Machine-learning estimates, not calculations

3C-SiC (F-43m), B_Si-I_C pair | surrogate HSE06 (remark: shallow levels aren't counted) | +2/+1 thermodynamic level (from VBM): 2.01 eV
polar orthorhombic HfO2 (Pca21), Ta on Hf's site next to interstitial Li | ML-predicted HSE06 (remark: shallow levels aren't counted) | thermodynamic +1/0 level above the valence band: 4.84 eV